Rough figures, taken from calculations and perturbed at random

Calculations on the S_Si-Cl_i pair in silicon with approximate HSE06 yield a binding energy, neutral complex from neutral partners of 2.58 eV.
With approximate HSE06, we obtain for Nb at a site normally held by Hf immediately neighbouring an empty O lattice site in monoclinic HfO2 a binding energy (positive if they attract) (Nb_Hf(0) + v_O(+1) → Nb_Hf–v_O(+1)) of 0.08 eV.
With approximate HSE06, we obtain for the nearest-neighbour pair of a single Ti atom replacing Si and Cl substituting for C in 4H-SiC [P63mc] a reaction energy gain for Cl_C(-1) + Ti_Si(0) → Cl_C–Ti_Si(-1) of 1.25 eV.